Surrogate-model predictions for possibly hypothetical materials (not first-principles results).

| Compound | Symmetry | Functional | Remark | Result |
|---|---|---|---|---|
| NiMnO3 | P-1 | ML-r2SCAN+U | without LO-TO splitting | maximum zone-center phonon frequency (no LO-TO splitting) 685 cm-1 |
| GaRh12Mn3 | P4/mmm | ML-r²SCAN | - | plasma frequency ω_p 3.9 eV |